These calculated values have been blurred a little, so none is exact.

Next is a Σ13(320) CSL boundary in Mo whose spacious atomic site and crowded atomic site are both vacant, where approximate r²SCAN puts the average segregation energy per defect at -2.76 eV.
For the PtTe–1L PbI₂ interface, the approximate r2SCAN+rVV10 work of adhesion W_adh for rigid separation is about 0.82 J/m2.
Based on approximate r²SCAN, the free energy of grain boundary segregation for the Ni host with Pd solute at T = 550 K is estimated at about -0.61 eV.
Next is Ga for Si in plane 2 (site 2, with 2 Ge and 2 Si as neighbours) at a contact of amorphous Ti0.50(Si,Ge)0.50 on Si0.5Ge0.5, sample 3, where approximate r2SCAN (VASP, relaxed) puts the segregation energy E_seg from the bulk at -0.02 eV.
The approximate HSE association energy for Si_In⁺ + v_Ga⁻ → (Si_In–v_Ga)⁰ (positive if bound) for substitutional silicon on the indium site adjacent to a missing gallium atom in CuAu-type In₀.₅Ga₀.₅As (chemically ordered alloy) (remark: Si_In–v_Ga(0) may not be converged; Si_In–v_Ga can rearrange into a lower defect; v_Ga can rearrange into a lower defect) is about 0.02 eV.
With approximate HSE, the association energy for neutral defects (positive if bound) for substitutional gallium on the indium site adjacent to substitutional nitrogen on the oxygen site in bixbyite indium sesquioxide is 0.34 eV.
Within the approximate r²SCAN approximation, the segregation energy from bulk GaAs for the Bi-on-As substitutional defect at the interface of In₀.₂₅Ga₀.₇₅As on (001)-oriented GaAs (0.78×10¹⁴ cm⁻²) takes the value 0.0 eV.
Going by approximate HSE, the association energy for neutral defects (positive if bound) for substitutional boron on the carbon site adjacent to substitutional boron on the silicon site in 4H-carborundum should be about 1.79 eV.
Turning to vacancy-assisted diffusion of substitutional palladium on gold sites in gold (Fm-3m, fcc), the approximate r²SCAN activation energy for diffusion amounts to 1.3 eV.
Approximate HSE puts the (4−/2−) charge transition level below the CBM for the oxygen self-interstitial adjacent to the oxygen self-interstitial in m-hafnium dioxide (remark: O_i–O_i(-4) may not be converged) at 3.2 eV.
Next is vanadium interstitial migration in tungsten disulphide (P6₃/mmc, bulk 2H, 2+ charge state, unpaired electrons: 3) (remark: r2SCAN's barrier changed by -0.15 eV from the smaller supercell to the larger, so it may not be converged in the cell's size), where approximate HSE puts the migration energy in the (0 0 1) plane at 1.38 eV.
Evaluating the work of adhesion W_ad for rigid separation for a Tl₃Ca gate electrode on a-Al₂O₃ (remark: a learned potential made the glass) with approximate r²SCAN gives about 1.81 J/m2.
Going by approximate HSE, the association energy for neutral defects (positive if bound) for O on N's site next to interstitial H in Si2N2O (Cmc21) should be about 4.68 eV.
The short answer is that the approximate r²SCAN metastable (0/+) charge transition level above the VBM for substitutional carbon on the oxygen site adjacent to a missing oxygen atom in monoclinic zirconium oxide is about 1.9 eV.
The approximate HSE result for the association energy for neutral defects (positive if bound) of substitutional carbon on the silicon site adjacent to substitutional gallium on the silicon site in alpha-quartz silicon dioxide is about 1.11 eV.
